# ML estimates for possibly hypothetical materials (not simulated directly)

1. amorphous Si0.81Ca0.19O0.831N0.653: ML-r2SCAN+rVV10 (remark: a learned potential made the glass) ΔE_form -2.2 eV per atom
2. amorphous Ge6Sb30Se64 (at.%): ML-r2SCAN+rVV10 (remark: a learned potential made the glass) mass density 5.0 g/cm^3
3. P63/mmc Nb2AlC(0001) on Pnma ThS2(001): ML-r2SCAN+rVV10 with HSE06 band edges (remark: this method failed a lab check) n-type barrier height -0.1 eV
4. ZrZnBi (F-43m): ML-r2SCAN shear modulus μ 24 GPa
5. intermetallic Sm4Zn3Co2 (No. 10), neutral zinc-site vacancy, Zn-rich chemical potentials: ML-r2SCAN energy of formation 1.1 eV
6. La2PdSiO6 (No. 156): ML-r2SCAN conduction-band effective mass 3 m_0
7. YCr2HgBiAs4 (I4mm): ML-r2SCAN+rVV10 shear modulus μ 30 GPa
8. interface of β-(Al0.125Ga0.875)2O3 with β-(In0.25Ga0.75)2O3, strained to β-Ga2O3 (010): an ML model of a dielectric-dependent hybrid with spin–orbit coupling (remark: this method failed a lab check) barrier height for holes going from β-Al0.25Ga1.75O3 to β-In0.5Ga1.5O3 0.0 eV
9. EuV6Co3Sb2O18 (No. 160): ML-HSE06 predicted electronic band gap 0.8 eV
10. Hf2Au on InP(110): ML-r2SCAN interface energy E_int -0.1 J/m2
11. P4/nmm ThOS(001) deposited on P6_3/mmc MoTe2(0001): ML-r2SCAN+rVV10 with HSE06 band edges barrier height for holes going from ThOS to MoTe2 -1.5 eV
12. double-layer V3PtTe8: ML-r2SCAN+rVV10 (remark: this method failed a lab check) work of separation W_sep 0.39 J/m2
13. Ba2Ti2Al24Cu7Pt7 (No. 187): ML-r2SCAN predicted electronic band gap 0.0 eV
14. CuZn(110) on LaInO3(100) (orthorhombic perovskite structure): ML-r2SCAN+rVV10 with HSE06 band edges n-type barrier height 1.5 eV
15. amorphous (In2O3)0.449(SnO2)0.493(TeO2)0.058: ML-r2SCAN (remark: a learned potential made the glass) dielectric constant κ (static) 16
16. intermetallic Li5Ga (No. 38): ML-r2SCAN+rVV10 shear modulus μ 12 GPa
17. Ga7BN8 (No. 8), silicon incorporated on the gallium sublattice: ML-HSE06 (remark: further charges may be stable) donor level (+1/0) above E_v 3.4 eV
18. Ge3B7O13F (F-43c): ML-HSE06 predicted electronic band gap 5.6 eV
19. Mg4Ga2O6(O2) (No. 8): ML-r2SCAN formation enthalpy -2.4 eV per atom
20. (100)-oriented intermetallic BaZrRe2 surface (No. 225): ML-r2SCAN+rVV10 vacuum work function 2.4 eV
21. LaSrAuHgAs2 (No. 11): ML-r2SCAN bulk modulus K 58 GPa
22. Fm-3m NbN(100)/R-3m KSmS2(10-14) interface: ML-r2SCAN+rVV10 (remark: this method failed a lab check) W_sep 0.9 J/m2
23. RbAgHgHfS4 (No. 82): ML-DD-RSH-CAM with spin-orbit coupling predicted electronic band gap 2.9 eV
24. Al70Ta6B24 glass (at.%): ML-r2SCAN (remark: a learned potential made the glass) ΔE_form 0.1 eV per atom